Surrogate-model predictions for materials that may not exist (not simulated directly).

Calculations on SrMgNi(TaO4)2 (P-1) (T/K = 300) with ML-r2SCAN+U yield an isotopically pure lattice thermal conductivity of 3.2 W/(m K).

With ML-r²SCAN, we obtain for Ag2BeGeS4 (I-4) (T/K = 300) an isotopically pure lattice thermal conductivity of 1.0 W/(m K).

With ML-r²SCAN, we obtain for Sr5PbNb36O96 (Pm) (T/K = 300) an isotopically pure lattice thermal conductivity of 1.8 W/(m K).

With ML-r2SCAN+U, we obtain for Ca3Nb2O8 (Cmce) (at 300 K) an isotopically pure lattice thermal conductivity of 5 W/(m K).

Calculations on NiZnO2 (Pna21) with ML-r²SCAN yield a mean lattice thermal conductivity with one isotope of each element at 300 K by the Boltzmann equation in r2SCAN of 25 W/(m K).

With ML-r2SCAN+rVV10, we obtain for SrLaPS (R3m) (at 300 K) an isotopically pure lattice thermal conductivity of 8 W/(m K).

Calculations on ZnPdF6 (P-31c) (T/K = 300) with ML-r²SCAN yield an isotopically pure lattice thermal conductivity of 6 W/(m K).

Calculations on Y2CuRhO6 (R-3) (at 300 K) with ML-r²SCAN yield an isotopically pure lattice thermal conductivity of 2.3 W/(m K).

Calculations on CeVO4 (P6222) (at 300 K) with ML-r2SCAN+U yield an isotopically pure lattice thermal conductivity of 4 W/(m K).

Calculations on Ca5Si2N6 (C2/c) with ML-r²SCAN yield a mean lattice thermal conductivity with one isotope of each element at 300 K by the Boltzmann equation in r2SCAN of 2.1 W/(m K).

With ML-r2SCAN+U+rVV10, we obtain for LuOBr (Pmmn) (at 300 K) an isotopically pure lattice thermal conductivity of 6 W/(m K).

Calculations on InSbTe2S (P3m1) with ML-r2SCAN+rVV10 yield a mean lattice thermal conductivity with one isotope of each element at 300 K by the Boltzmann equation in r2SCAN of 1.5 W/(m K).

Calculations on K2Mn3(HAsO3)4 (R-3m) (T/K = 300) with ML-r2SCAN+U yield an isotopically pure lattice thermal conductivity of 2.0 W/(m K).

With ML-r²SCAN, we obtain for Ca3Al6Ge9N20 (P4/mmm) (temperature: 300) a mean lattice thermal conductivity with one isotope of each element at 300 K by the Boltzmann equation in r2SCAN of 8 W/(m K).

With ML-r²SCAN, we obtain for Fe3Al5O12 (Cm) (temperature: 300) a mean lattice thermal conductivity with one isotope of each element at 300 K by the Boltzmann equation in r2SCAN of 16 W/(m K).

With ML-r2SCAN+rVV10, we obtain for ZnIn2Se3 (Cc) (T/K = 300) an isotopically pure lattice thermal conductivity of 4 W/(m K).

With ML-r2SCAN+rVV10, we obtain for Ba2Cd3Hg5Te5S5 (P3) (T/K = 300) an isotopically pure lattice thermal conductivity of 0.4 W/(m K).

Calculations on Cs2SmYS4 (Pmma) (temperature: 300) with ML-r²SCAN yield a mean lattice thermal conductivity with one isotope of each element at 300 K by the Boltzmann equation in r2SCAN of 2.5 W/(m K).

With ML-r²SCAN, we obtain for Sc2Zn9Hg3Se12S3 (P1) (T/K = 300) an isotopically pure lattice thermal conductivity of 1.3 W/(m K).

Calculations on Zn3Cd9W4N16 (Pbca) (T/K = 300) with ML-r²SCAN yield an isotopically pure lattice thermal conductivity of 4 W/(m K).

Calculations on Cs3Al3OSe4Te (P-1) with ML-r²SCAN yield a mean lattice thermal conductivity with one isotope of each element at 300 K by the Boltzmann equation in r2SCAN of 0.4 W/(m K).

With ML-r²SCAN, we obtain for Na7GaSe2S6 (I212121) (at 300 K) an isotopically pure lattice thermal conductivity of 0.9 W/(m K).

With ML-r²SCAN, we obtain for NaLiAlF5 (C2/c) (T/K = 300) an isotopically pure lattice thermal conductivity of 2.9 W/(m K).

Calculations on Ba2In2(Al2O5)(AlO3)2 (C2/c) (T/K = 300) with ML-r²SCAN yield an isotopically pure lattice thermal conductivity of 2.6 W/(m K).